Properties predicted by machine learning for known or invented materials (not first-principles results).

Formula & Theory & Remark & Work of separation per unit area [J/m²] \\
\hline
AlTaO4(010)/Ba3SnO(110) junction & ML-r2SCAN+rVV10 & this method failed a lab check & 1.11 \\
TaS2(0001)/BeSe(110) junction & ML-r2SCAN+rVV10 & this method failed a lab check & 0.20 \\
P-3m1 SrZn2As2(10-11) on Fd-3m Ge(110) & ML-r2SCAN+rVV10 & this method failed a lab check & 0.77 \\
RuO2(110)/HfSi2(010) junction & ML-r2SCAN+rVV10 & this method failed a lab check & 4.07 \\
ZrSiS(001)/ZrS2(0001) junction & ML-r2SCAN+rVV10 & this method failed a lab check & 0.30 \\
Ta2C(0001)/YOF(0001) junction & ML-r2SCAN+rVV10 & this method failed a lab check & 0.69 \\
Nb3Pt(110)/WC(11-20) junction & ML-r2SCAN+rVV10 & this method failed a lab check & 5.53 \\
AuSn(10-10)/NbSi2(10-10) junction & ML-r2SCAN+rVV10 & this method failed a lab check & 2.17 \\
HfIr3(100)/PbS(100) junction & ML-r2SCAN+rVV10 & this method failed a lab check & 2.51 \\
Na(110)/PtS2(0001) junction & ML-r2SCAN+rVV10 & this method failed a lab check & 1.06 \\
Fd-3m C(100) on F-43m GaSb(110) & ML-r2SCAN+rVV10 & this method failed a lab check & 2.63 \\
Pa-3 PtP2(110) on I-42d AgInSe2(110) & ML-r2SCAN+rVV10 & this method failed a lab check & 1.21 \\
Fm-3m PbTe(111) on P21/m Bi2In4S9(001) & ML-r2SCAN+rVV10 & this method failed a lab check & 0.46 \\
CaGa4O7(20-1)/hexagonal C(0001) junction, coincidence cell 2 & ML-r2SCAN+rVV10 & this method failed a lab check & 0.32 \\
FePt(101)/GdTaO4(001) junction & ML-r2SCAN+rVV10 & this method failed a lab check & 1.38 \\
Fm-3m Au(111) on Pnnm OsSb2(101), fit 2 & ML-r2SCAN+rVV10 & this method failed a lab check & 2.04 \\
rhombohedral MoS2(0001)/CdF2(111) junction & ML-r2SCAN+rVV10 & this method failed a lab check & 0.37 \\
Nb2GaC(0001)/AlNbO4(001) junction & ML-r2SCAN+rVV10 & this method failed a lab check & 1.97 \\
CdBr2(0001) [4H polytype]/SrF2(111) junction & ML-r2SCAN+rVV10 & this method failed a lab check & 0.21 \\
NbRu(101)/SnO2(100) junction, coincidence cell 3 & ML-r2SCAN+rVV10 & this method failed a lab check & 3.86 \\
ScNiSb(110)/CdTe(110) junction & ML-r2SCAN+rVV10 & this method failed a lab check & 1.60 \\
Amm2 KNbO3(010) on P42/mcm AgTaF6(102) & ML-r2SCAN+rVV10 & this method failed a lab check & 1.20 \\
VNi3(001)/cubic GaN(100) junction, coincidence cell 2 & ML-r2SCAN+rVV10 & this method failed a lab check & 5.22 \\
Hf5Te4(100)/Ca2ZnN2(001) junction & ML-r2SCAN+rVV10 & this method failed a lab check & 0.63 \\
Ti3Se4(10-10)/Sb2TeSe2(0001) junction & ML-r2SCAN+rVV10 & this method failed a lab check & 0.76 \\
Nb(110)/TmTl(100) junction & ML-r2SCAN+rVV10 & this method failed a lab check & 3.05 \\
ZnIn2Se4(001)/Sr2TiO4(001) junction & ML-r2SCAN+rVV10 & this method failed a lab check & 0.97 \\
TiRe(110)/InNbTe4(010) (P2/c) junction & ML-r2SCAN+rVV10 & this method failed a lab check & 2.20 \\
Pnnm PtGe2(110) on Fm-3m PtIn2(111) & ML-r2SCAN+rVV10 & this method failed a lab check & 1.54 \\
CaS(100)/K2PtCl6(111) junction & ML-r2SCAN+rVV10 & this method failed a lab check & 0.32 \\
LaSb(100)/hexagonal MoTe2(0001) junction & ML-r2SCAN+rVV10 & this method failed a lab check & 0.40 \\
Co2MnAl(111)/cubic C(100) junction & ML-r2SCAN+rVV10 & this method failed a lab check & 4.97 \\